Estimated by a model fitted to DFT

{"formula": "hexagonal dihafnium sulfide (10-12)/tetragonal Nb4O5(100) stack", "xc": "ML-estimated r2SCAN+rVV10", "work of separation [J/m²]": 3.52}
{"formula": "pyrite cobalt disulfide (100)/tetragonal chromium dioxide (100) stack", "xc": "ML-estimated r2SCAN+rVV10", "work of separation [J/m²]": 0.49}